Estimates from a network trained on simulations for materials that may not exist (not first-principles results)

When amorphous potassium lanthanum oxide (K₀.₈₇La₀.₁₃O₀.₆₃) is calculated with ML-r²SCAN (remark: a learned potential made the glass), the static dielectric constant ε0 is 11.6.
When amorphous zinc aluminum indium oxide (Zn₀.₇₆Al₀.₁₉In₀.₀₅O₁.₁₂) is calculated with ML-r²SCAN (remark: a learned potential made the glass), the static dielectric constant ε0 is 11.5.
We ran ML-r²SCAN on a-ZrBaON (32.5 at.% Zr, 4.4 at.% Ba, 50.5 at.% O and 12.6 at.% N) (remark: a learned potential made the glass) and found that its static dielectric constant ε0 is 24.0.
We ran ML-r²SCAN on a-AlLaON (31.1 at.% Al, 13.3 at.% La, 33.3 at.% O and 22.2 at.% N) (remark: a learned potential made the glass) and found that its static dielectric constant ε0 is 15.5.
When amorphous aluminum phosphorus hafnium yttrium oxide (Al₀.₇₂P₀.₁₇Hf₀.₀₇Y₀.₀₄O₁.₇₀₅) is calculated with ML-r²SCAN (remark: a learned potential made the glass), the static dielectric constant ε0 is 8.2.
We ran ML-r²SCAN on a-S-Se-P-Ge (18 at.% Se, 15 at.% P and 5 at.% Ge, balance S) (remark: a learned potential made the glass) and found that its static dielectric constant ε0 is 6.21.
We ran ML-r²SCAN on amorphous aluminum zirconium boron oxide (Al₀.₄Zr₀.₃₁B₀.₂₉O₁.₆₅₅) (remark: a learned potential made the glass) and found that its static dielectric constant ε0 is 11.2.
We ran ML-r²SCAN on amorphous Fe68La32 oxynitride with 20% N (remark: a learned potential made the glass) and found that its static dielectric constant ε0 is 19.6.